InP/Al0.625Ga0.375As on Al0.4375Ga0.5625As(001) was studied in ML-HSE06+SOC (remark: this method failed a lab check), where its electron barrier from InP into Al₀.₆₂₅Ga₀.₃₇₅As equals 0.51 eV.
NiVO₂ (R3̄m, rhombohedral) was studied in ML-HSE06 hybrid DFT, where its heat of formation equals -1.89 eV/atom.
RbCd(NO₂)₃ (R3, rhombohedral) was studied in ML-r²SCAN+rVV10, where its bulk modulus B equals 38.5 GPa.
Within ML-r2SCAN meta-GGA, the (011) facet of BaPbGd₂Ga₂O₈ (P2/m, monoclinic) is found to have an ionization potential (IP) of 4.91 eV.
Within an ML model of a calculation of effective masses (r²SCAN on HSE06's structure, without spin-orbit coupling), ZnBeSi₂N₄ (Pc, monoclinic) is found to have a mean hole effective mass m_h* of 1.57 m_0.
amorphous Te-Sn-Si (26 at.% Sn and 16 at.% Si, balance Te) was studied in ML-r2SCAN meta-GGA (remark: a learned potential made the glass), where its static relative permittivity ε_r equals 26.5.
Sr-site Ni (Ni(Sr)) in cubic antiperovskite Sr₃BiN (at the defect's most favorable μ limit) was studied in ML-r²SCAN+rVV10 with HSE06 band edges (remark: further charges may be stable), where its E_form (E_F at midgap) equals 2.60 eV.
Within ML-RPBE, the (001) facet of SrRhCuGe₂ (I4̄m2, tetragonal) is found to have a RPBE-calculated adsorption energy E_ads for OH of -1.22 eV.
Within ML-RPBE, the (310) facet of ordered Hf₀.₅Zr₀.₅Se (I4/m, tetragonal) is found to have a RPBE-calculated adsorption energy E_ads for OH of -1.57 eV.
Within ML-r²SCAN+U, SrMgIn₂O₅ (Pbam, orthorhombic) is found to have a CBM effective mass of 0.30 m_0.
Mo-site Nb (Nb(Mo)) in Bi₂₈Mo₂O₄₇ (P1, triclinic) was studied in an ML model of the study of a defect (r²SCAN, against HSE06's band edges) (remark: further charges may be stable), where its defect formation energy at mid-gap under the most favorable growth conditions equals 0.32 eV.
Within ML-r2SCAN meta-GGA, NdDy7Cu8Au4Se18 (Amm2) is found to have an effective mass of a hole (m*_h) of 0.80 m_0.
Li₂Ni₂C (P4/mmm, tetragonal) was studied in ML-r2SCAN meta-GGA, where its ρ(300 K) equals 10.6 uOhm cm.
Within ML-HSE06+SOC, the interface of Cd₀.₄₃₇₅Zn₀.₅₆₂₅Se with Ga₀.₀₆₂₅In₀.₉₃₇₅P on InP(001) (remark: this method failed a lab check) is found to have a hole barrier from Zn₀.₅₆₂₅Cd₀.₄₃₇₅Se into In₀.₉₃₇₅Ga₀.₀₆₂₅P of -0.37 eV.
The (001) facet of Nb₂In₂Be₇Pb₅S₄ (Pm, monoclinic) was studied in ML-r2SCAN meta-GGA, where its surface energy σ equals 0.19 J/m².
Within ML-r²SCAN with HSE06 band edges, CdSe(0001̄) with a HfNi₂Ga overlayer (remark: this method failed a lab check) is found to have an n-SBH of 0.11 eV.
Within ML-r²SCAN+D4, Ba6SbP3 (P21/m) is found to have a bulk modulus B of 28.0 GPa.
Ca-site Li (Li(Ca)) in sphene (CaTiSiO₅) (C2/c, monoclinic) was studied in ML-r²SCAN with HSE06 band edges (remark: further charges may be stable), where its acceptor ionization energy (0/1-) equals 1.24 eV.
(Ge,Be)O_x-inserted amorphous SiO₂/HfO₂ (inserted cations: 75% Ge, 25% Be) was studied in ML-r2SCAN meta-GGA (remark: a learned potential made the glass; this method failed a lab check; the HfO2 is largely crystalline), where its shift in threshold voltage equals 0.012 V.
Within ML-HSE06 hybrid DFT, LiIn₂PTe₂ (I4̄m2, tetragonal) is found to have a predicted energy gap of 1.58 eV.
the interface of GaN with In₀.₀₆₂₅Al₀.₀₆₂₅Ga₀.₈₇₅N on Al₀.₁₈₇₅Ga₀.₈₁₂₅N(0001) was studied in ML-HSE06+SOC (remark: this method failed a lab check), where its hole barrier from GaN into In₀.₀₆₂₅Al₀.₀₆₂₅Ga₀.₈₇₅N equals -0.04 eV.
the ZnTe(110) (F4̄3m)/Ba₂SnO₄(001) (I4/mmm) heterojunction was studied in ML-r²SCAN+rVV10 with HSE06 band edges, where its hole barrier from ZnTe into Ba₂SnO₄ equals 1.57 eV.
O vacancy in Mg3NiTeO7 (Fmm2) was studied in an ML model of the study of a defect (r²SCAN, against HSE06's band edges) (remark: further charges may be stable), where its defect formation energy at mid-gap under the most favorable growth conditions equals 1.82 eV.
Within ML-r2SCAN meta-GGA, an isolated Ti impurity in Zr (P6/mmm, hexagonal) is found to have a solution enthalpy referenced to the pure solute element of 0.26 eV.